These calculated values have been blurred a little, so none is exact

| compound | space group | case | functional | remark | result |
|---|---|---|---|---|---|
| θ-Al2O3 | - | V_Al-V_O pair | approximate HSE06 | - | (0/-1) level measured from the valence band maximum 1.18 eV |
| low quartz (SiO2) | - | nearest-neighbour configuration of the F_O substitutional defect and B occupying one Si site | approximate HSE06 | B_Si–F_O(-2) has rearranged away from the named sites | defect-pair binding energy for B_Si(-1) + F_O(-1) → B_Si–F_O(-2) -1.23 eV |
| 3C-SiC | - | N_C substitution next to an extra, interstitial H atom | approximate HSE06 | - | binding energy (attraction positive) for N_C(+1) + H_i(-1) → N_C–H_i(0) 0.69 eV |
| monoclinic ZrO2 | P21/c | V_O defect in the first coordination shell of one H atom in an interstitial position | approximate HSE06 | - | energy gain upon v_O(+2) + H_i(+1) → v_O–H_i(+3) -0.12 eV |
| anatase TiO2 | I41/amd | nearest-neighbor pair of a vacant O site and F at an O site | approximate HSE06 | - | binding energy (positive if they attract) (F_O(+1) + v_O(+2) → F_O–v_O(+3)) -0.21 eV |
| zinc-blende ZnS | - | Zn-site Sn with an adjacent Zn vacancy carrying total charge 0 | approximate r2SCAN | - | hopping barrier for long-range diffusion (in all three dimensions) 1.46 eV |
| 2H-MoS2 | - | V_S defect and the S monovacancy on neighbouring sites | approximate HSE06 | - | stabilization energy of the pair in v_S(-1) + v_S(0) → v_S–v_S(-1) -0.36 eV |
| Hf0.5Zr0.5O2 in hafnia's polar orthorhombic form, with Hf and Zr in alternate (001) planes | - | C replacing an O atom next to a H interstitial | approximate HSE06 | the host may rearrange around C_O–H_i(+7); C_O–H_i(+7) may not be converged | transition level above valence band (+7/+5) 1.62 eV |
| silicon | - | Ge on the Si sublattice and Au at a site normally held by Si on neighbouring sites | approximate HSE06 | - | 0/-1 ionization level above the VBM 0.74 eV |
| wurtzite GaN | - | 1NN complex of one Li atom in place of a host Ga atom with substitutional C on the N site | approximate HSE06 | C_N–Li_Ga(+5) can rearrange into a lower defect; C_N–Li_Ga(+5) may not be converged; C_N–Li_Ga(+3) can rearrange into a lower defect; C_N–Li_Ga can rearrange into a lower defect | +5/+3 charge-state transition energy above the VBM 0.49 eV |
| rhombohedral LaAlO3 | - | Pd interstitial carrying total charge +2 | approximate r2SCAN | - | migration barrier (in all three dimensions) 3.21 eV |
| BAs | - | interstitially diffusing Li with charge +1, zinc-blende | approximate r2SCAN | - | long-range migration barrier (in all three dimensions) 1.1 eV |
| YF3 | - | +3 state of Al atom at an interstitial site, orthorhombic | approximate r2SCAN | - | migration energy (along [0 1 0]) 2.5 eV |
| Cu2O | Pn-3m | N_O-V_O pair | approximate HSE06 | at or just beyond a band edge in HSE06 | transition level for +1/0 relative to the VBM -0.37 eV |
| zinc-blende GaSb | - | diffusing S interstitials in charge state 0 | approximate r2SCAN | The final single points moved r2SCAN's barrier by -0.23 eV, so it depends on the k-points, or on which electronic state a run finds | kinetic barrier to long-range diffusion (in all three dimensions) 0.8 eV |
| bulk hexagonal BN | - | C on the N site paired with a vacancy on the N site | approximate HSE06 | C_N–v_N(0) has rearranged away from the named sites | E_B (neutral) 2.79 eV |
| zircon (ZrSiO4) | - | Y atom occupying a Zr site paired with a missing O atom | approximate HSE06 | - | +1/-1 level relative to the VBM 4.07 eV |
| rutile SnO2 | P42/mnm | nearest-neighbour configuration of Nb substituting for Sn and N on the O sublattice | approximate HSE06 | - | transition level above valence band (+1/0) 1.32 eV |
| zinc-blende GaP | F-43m | Cd on Ga's site next to Mg on Ga's site | approximate HSE06 | - | binding energy evaluated at the valence band's top 0.31 eV |
| rutile GeO2 | P42/mnm | complex of arsenic replacing a germanium atom and a V_O vacancy | approximate HSE06 | - | complex binding energy, As_Ge(-1) + v_O(0) → As_Ge–v_O(-1) 1.78 eV |
| polar orthorhombic HfO2 | - | nearest-neighbor pair of a Ta atom occupying a Hf site and substitutional Al on the Hf sublattice | approximate HSE06 | some electrons of Al_Hf–Ta_Hf(-3) may be the host's own; some electrons of Al_Hf–Ta_Hf(-4) may be the host's own; Al_Hf–Ta_Hf(-4) may not be converged | position of the -3/-4 level above the VBM 5.6 eV |
| diamond (C) | - | complex of magnesium replacing a carbon atom and nitrogen substituting for carbon | approximate HSE06 | - | neutral binding energy 5.23 eV |
| wurtzite ZnO | P63mc | Ga occupying one Zn site as a nearest neighbour of the Zn monovacancy | approximate HSE06 | - | energy released by the reaction Ga_Zn(+1) + v_Zn(-1) → Ga_Zn–v_Zn(0) 0.95 eV |
| ZnSe | - | Br_int with charge -1, zinc-blende | approximate HSE06 | - | long-range migration barrier (in all three dimensions) 0.22 eV |